Q: What does ML-DFT-r2SCAN give for a dilute solid solution of copper in tetragonal Zn (space group I4₁/amd, #141)?
A: The enthalpy of dissolution of the solute from its elemental form is 0.14 eV.